Values estimated by a neural network for materials that may not exist:

According to ML-r2SCAN with HSE06 band edges, ZnTe(001) covered by Au₃Zn (remark: this method failed a lab check) has an electron Schottky barrier of 1.2 eV.
At the ML-r2SCAN with HSE06 band edges level, InAlAs₂(001) covered by PtGe₂ (remark: this method failed a lab check) shows an electron Schottky barrier of 0.7 eV.
At the ML-r2SCAN with HSE06 band edges level, Ca5Ge3 on AlGaN2(10-10) (remark: this method failed a lab check) shows an electron Schottky barrier of 1.9 eV.
At the ML-r2SCAN with HSE06 band edges level, Si(110) covered by VIr, with Se segregated at the interface (remark: this method failed a lab check) shows an electron Schottky barrier of 0.5 eV.
According to ML-r2SCAN with HSE06 band edges, WRh3 on InAlP2(110) (remark: this method failed a lab check) has an electron Schottky barrier of 1.1 eV.
At the ML-r2SCAN with HSE06 band edges level, 6H-SiC(0001) covered by LaZn (remark: this method failed a lab check) shows an electron Schottky barrier of 1.0 eV.
At the ML-r2SCAN with HSE06 band edges level, Si(111) covered by ZrOs (remark: this method failed a lab check) shows an electron Schottky barrier of 0.3 eV.
At the ML-r2SCAN with HSE06 band edges level, ZnSe(001) covered by Zr₃Ir (remark: this method failed a lab check) shows an electron Schottky barrier of 0.9 eV.
According to ML-r2SCAN with HSE06 band edges, AlN(0001) covered by FePt (remark: this method failed a lab check) has an electron Schottky barrier of 3.2 eV.
At the ML-r2SCAN with HSE06 band edges level, NiAl on Si(001) (remark: this method failed a lab check) shows an electron Schottky barrier of 0.5 eV.
According to ML-r2SCAN with HSE06 band edges, Ge(100) covered by NbCo₂Ga (remark: this method failed a lab check) has an electron Schottky barrier of 0.5 eV.
At the ML-r2SCAN with HSE06 band edges level, Ge(110) covered by Y₂C (remark: this method failed a lab check) shows an electron Schottky barrier of 0.5 eV.
According to ML-r2SCAN with HSE06 band edges, ZnO(0001) covered by ZrOs₂ (remark: this method failed a lab check) has an electron Schottky barrier of -0.7 eV.
According to ML-r2SCAN with HSE06 band edges, SiGe(110) covered by TiFe₂Ga (remark: this method failed a lab check) has an electron Schottky barrier of 0.5 eV.
According to ML-r2SCAN with HSE06 band edges, AlN(101̄0) covered by Ti₂N (remark: this method failed a lab check) has an electron Schottky barrier of 2.6 eV.
At the ML-r2SCAN with HSE06 band edges level, Ge(111) covered by ScNi₂ (remark: this method failed a lab check) shows an electron Schottky barrier of 0.4 eV.